Q: What does ML-r2SCAN+U+rVV10 give for Cs2AgCrBr6 (space group Fm-3m)?
A: The average electron effective mass is 0.67 m₀.

Q: What does ML-DFT (r2SCAN) give for InPO4·2H2O (space group P21/c, No. 14)?
A: The average electron effective mass is 0.49 m₀.